# Neural-network predictions for materials that may not exist

1. Co8GaO4(AsO4)3F4 [P1]: ML-r2SCAN+U predicted band gap 2.24 eV